# Surrogate-model predictions for materials that may not exist

With ML-r2SCAN, we obtain for PtAu on amorphous SiO2 (remark: a learned potential made the glass) a unrelaxed work of separation of 0.16 J/m².
With ML-r2SCAN+rVV10 with HSE06 band edges, we obtain for the Ca2N/ML MoSSe (S side down) contact (remark: this method failed a lab check) an electron barrier of 0.42 eV.
With ML-r2SCAN, we obtain for a (100) slab of monoclinic FeIr2Sb6 (No. 12) a surface energy of 0.95 J/m2.
Calculations on orthorhombic Hf6Co9Ge2C2 (No. 42) with ML-r2SCAN yield a formation energy of -0.43 eV/atom.